Approximate values from a learned model for possibly hypothetical materials

Calculations on Cu2MgSiSeTe3 (Cm) with ML-r2SCAN yield an estimated electronic band gap of 1.04 eV.
Calculations on ZnBeSe2 (Pmc21) with ML-r2SCAN yield an ε_inf of 5.93.
With ML-PBEsol, we obtain for SrZr3N4 (Pm-3m) a bulk modulus of 220 GPa.
Calculations on monolayer GaSe on TiSe2 with ML-r²SCAN+rVV10 yield a Wad (unrelaxed) of 0.25 J m-2.
Calculations on Zn3CrInNi5 (R3m) with ML-r2SCAN yield a shear modulus of 52 GPa.
Calculations on a H interstitial defect in zinc metastannate (R3c) with ML-DD-RSH-CAM (remark: further charges may be stable) yield an ε(+/0) − Ev of 4.38 eV.
With ML-r²SCAN+rVV10, we obtain for a film of cubic Li(110) on hexagonal MoS2(0001), fit 2 (remark: this method failed a lab check) a work per unit area to separate the interface into two free surfaces of 0.97 J m-2.
Calculations on the (10-1) surface of ZnSb10O10S6 (C2/c) (from the bulk band edges) with ML-HSE06 yield an E_vac − E_VBM of 5.63 eV.
Calculations on Na14V2Bi2O15 (Pna21) with ML-r2SCAN yield a static dielectric constant ε0 of 7.5.
Calculations on a tetragonal In(110)/tetragonal CaWO4(001) Schottky contact with ML-r²SCAN+rVV10 with HSE06 band edges (remark: this method failed a lab check) yield a Schottky barrier to the conduction band of 0.85 eV.
Calculations on amorphous Mg-Nb-Zn-O (cation ratio Mg:Nb:Zn = 60:21:19) with ML-r²SCAN+rVV10 (remark: a learned potential made the glass) yield a formation energy E_f of -2.70 eV/atom.
Calculations on amorphous arsenic-antimony-tellurium-sulfur (27 at.% As, 27 at.% Sb, 28 at.% Te and 18 at.% S) with ML-r²SCAN+rVV10 (remark: a learned potential made the glass) yield a ρ of 5.15 g cm⁻³.